These calculated values have been blurred a little, so none is exact.

For reference, the approximate r2SCAN (VASP, relaxed, force limit: 0.01, spin orbit: False) ΔE_seg (bulk reference) for Sn for Si in plane 4 (site 2, with 4 Si as neighbours) at a contact of amorphous Ti0.33(Si,Ge)0.67 on Si0.5Ge0.5, sample 3 is about -0.12 eV.
System: P_Si at the a-Pt0.50Si0.50/Si contact (plane 2, site 4, 4 Si neighbours, sample 2); functional: approximate r2SCAN (VASP, relaxed); ΔE_seg (bulk reference): -1.0 eV.
The ΔE_seg (bulk reference) obtained with approximate r2SCAN (VASP, relaxed) for Se substituting for Si in atomic plane 4 of the interface between amorphous Ti0.33(Si,Ge)0.67 and Si0.5Ge0.5 (site 2, coordinated by 3 Ge and 1 Si, sample 4) is -0.20 eV.
The approximate r2SCAN (VASP, relaxed, spin orbit: False) prediction for the ΔE_seg (bulk reference) of Sn for Si in the film (site 11, with 8 Ti and 1 Si as neighbours) at a contact of amorphous Ti0.50Si0.50 on Si, sample 19 is 0.20 eV.
Within approximate r2SCAN (VASP, relaxed), the ΔE_seg (bulk reference) for B for Si in plane 4 (site 1, with 4 Si as neighbours) at a contact of amorphous Co0.50Si0.50 on Si, sample 3 comes to -0.09 eV.
[approximate r2SCAN (VASP, unrelaxed)] The ΔE_seg (bulk reference) for As_Si at the a-Ti0.33Si0.67/Si contact (plane 4, site 1, 4 Si neighbours, sample 3) is -0.4 eV.
At the approximate r2SCAN (Ansatz, on VASP's structure, k points: 4) level, the ΔE_seg (bulk reference) for sample 4 of the Si0.5Ge0.5/amorphous Ni0.50(Si,Ge)0.50 junction with Si replaced by P at site 4 of plane 2 (neighbour shell of 1 Ni, 2 Ge and 2 Si) is -1.01 eV.
Evaluating the ΔE_seg (bulk reference) for As_Si at the a-Ni0.50Si0.50/Si contact (plane 3, site 1, 4 Si neighbours, sample 3) with approximate HSE06 + spin-orbit coupling gives -0.55 eV.
The predicted ΔE_seg (bulk reference) for As for Si in the film (site 2, with 4 Ti, 2 Ge and 1 Si as neighbours) at a contact of amorphous Ti0.50(Si,Ge)0.50 on Si0.5Ge0.5, sample 21, using approximate r2SCAN (VASP, relaxed), is about -1.14 eV.
The ΔE_seg (bulk reference) obtained with approximate HSE06 (VASP, unrelaxed) for C for Ge in plane 2 (site 5, with 3 Ge and 1 Si as neighbours) at a contact of amorphous Ti0.50(Si,Ge)0.50 on Si0.5Ge0.5, wide sample 9 is 0.07 eV.
Here the ΔE_seg (bulk reference) for wide model 1 of the a-Ti0.50Si0.50/Si interface with B_Si in plane 3 (site 1, 4 Si in the first shell) is given by approximate HSE06 (VASP, unrelaxed, spin: True) as about -1.11 eV.
